Crystal & Symmetry & System & Functional & Remark & Result \\
\hline
Sr3PbMn2O8 & P-1 & at 300 K & ML-r2SCAN+U & - & v_median of heat-carrying phonons 2.64 km/s \\
EuIn₄ & #139 & - & ML-DFT (r2SCAN) & - & spin polarization of the current -9 % \\
digallium trisulfide & #162 & at 300 K & ML-DFT (r2SCAN) & - & isochoric heat capacity per unit volume 1.83 MJ/(m³ K) \\
Sc2RhSi & Amm2 & - & ML-DFT (r2SCAN) & - & T_vis of a 10 nm film 26.1 % \\
disodium tin hexahydroxide & #14 & at 300 K & ML-DFT (r2SCAN) & - & heat-capacity-weighted mean anharmonic linewidth relative to frequency (%) 5.83 \\
Nb12N13 & I-4m2 & - & ML-DFT (r2SCAN) & - & ε2^inter(3 eV) 9.3 \\
KScSb₄Se₂S₆ & #15 & - & ML-r2SCAN+SOC & - & r2SCAN gap with SOC 1.33 eV \\
Ca₂Ir₄AuAs₃ & #115 & - & ML-DFT (r2SCAN) & - & Fermi-level density of states g(EF) in the presence of SOC 0.406 per eV per atom \\
Mo₂Al₂InSi & #99 & - & ML-DFT (r2SCAN) & - & magnitude of the spin polarisation of the Fermi-level density of states 17.5 % \\
GeRu7Se2O14 & Immm & - & ML-DFT (r2SCAN) & - & largest atomic magnetic moment 0.81 Bohr magnetons \\
K6SrCl8 & Fm-3m & - & ML-r2SCAN+rVV10 shifted to the HSE06 gap & - & photon energy at which the direct absorption coefficient reaches 1 μm⁻¹ 6.69 eV \\
BeZn₃SiO₆ & #18 & Br replacing O (Br_O) & ML-r2SCAN with HSE06 band edges & further charges may be stable & (+/0) thermodynamic transition level below the conduction band edge 0.11 eV \\